Approximate values: calculated results with some random noise added.

With the approximate r2SCAN functional, the segregation energy at the most favorable site for Hf-doped Au at 850 K works out to about 0.0 eV.
Density functional theory with approximate r2SCAN puts the segregation energy at the most favorable site for Pd in Pt at 650 K at about -0.04 eV.
The table lists the approximate r2SCAN segregation energy at the most favorable site for Li-doped Ta at 650 K as about -1.19 eV.
With approximate r2SCAN, the segregation energy at the most favorable site for B-doped Au at 500 K is about -0.47 eV.
Evaluating the segregation energy at the most favorable site for W in Cu at 400 K with approximate r2SCAN gives about -0.4 eV.
For the segregation energy at the most favorable site of Tc-doped Mo at 400 K, approximate r2SCAN yields -1.20 eV.
For Al in Pd at 800 K, the segregation energy at the most favorable site at the approximate r2SCAN level of theory is -0.55 eV.
For reference, the approximate r2SCAN segregation energy at the most favorable site for F-doped Ag at 850 K is about -1.10 eV.
Applied to Nb-doped Ru at 600 K, approximate r2SCAN gives the segregation energy at the most favorable site as -0.4 eV.
In this work, the segregation energy at the most favorable site for Se in Ta at 600 K at the approximate r2SCAN level is about -3.11 eV.
Result for Se in Ti at 900 K, approximate r2SCAN level, segregation energy at the most favorable site: about -0.73 eV.
The segregation energy at the most favorable site for Al-doped Ti at 800 K, according to approximate r2SCAN, is about 0.15 eV.
